Surrogate-model predictions

- α-quartz SiO2 in P3221, interstitial F next to interstitial O: surrogate HSE06 (remark: shallow levels aren't counted) thermodynamic charge transition level (-1/-3) from the valence band 5.3 eV
- 4H-SiC, 1NN complex of As substituting for Si with the Cr interstitial: surrogate HSE06 (remark: shallow levels aren't counted) position of the +2/+1 level above the VBM 1.79 eV
- orthorhombic Si2N2O, B on Si's site next to K on Si's site: ML-HSE06 (remark: shallow levels aren't counted) thermodynamic 0/-1 level above the valence band 1.8 eV
- 2H-MoS2 in P63/mmc, one Sc atom in place of a host Mo atom paired with Cl at an interstitial site at nearest-neighbour distance: surrogate HSE06 (remark: shallow levels aren't counted) position of the 0/-1 level above the VBM 0.21 eV
- monoclinic HfO2, In_Hf substitution paired with substitutional Si on the O sublattice: ML-HSE06 (remark: shallow levels aren't counted) -2/-3 charge-state transition energy above the VBM 3.7 eV
- rutile SnO2 in P42/mnm, Si_O-Y_Sn pair: estimated HSE06 (remark: shallow levels aren't counted) ε(+1/0) − E_V 2.7 eV
- α-quartz GeO2 in P3121, carbon atom occupying a germanium site next to a manganese interstitial: surrogate HSE06 (remark: shallow levels aren't counted) thermodynamic +2/+1 level above the valence band 2.74 eV
- bixbyite Y2O3, one Mg atom in place of a host Y atom next to the Ta-on-Y substitution: surrogate HSE06 (remark: shallow levels aren't counted) energy of the -1/-2 transition above the valence band top 5.63 eV